Estimated by a model fitted to DFT

tetragonal CoGa3 (100) on a cubic MgPd (100) substrate / ML-predicted r²SCAN+rVV10 / interface separation energy 3.4 J/m²
tetragonal yttrium disilicide (103) on a cubic NbRh3 (110) substrate / ML-predicted r²SCAN+rVV10 / interface separation energy 4.5 J/m²
Fm-3m NbN(100) on Pm-3m SrTl(111) / ML-predicted r²SCAN+rVV10 / interface separation energy 1.2 J/m²
P6/mmm TiB2(10-11) on P21/c Ca3WO6(10-1) / ML-predicted r²SCAN+rVV10 (remark: this method failed a lab check: work of separation) / interface separation energy 2 J/m²
Na(110) on NbN(110) (rock salt structure) / ML-predicted r²SCAN+rVV10 (remark: this method has passed no lab check, and failed one on pairs that react) / work of interfacial separation per unit area 1.6 J/m²
hexagonal YGa2 (10-11) on a cubic lithium (110) substrate / ML-predicted r²SCAN+rVV10 / interface separation energy 1.7 J/m²
tetragonal iron platinum (001) on a tetragonal Ba3TiS5 (001) substrate / ML-predicted r²SCAN+rVV10 (remark: this method failed a lab check: work of separation) / interface separation energy 1.1 J/m²
tetragonal tin monoxide (001) on a tetragonal barium calcium tungstate (110) substrate / ML-predicted r²SCAN+rVV10 / interface separation energy 0.4 J/m²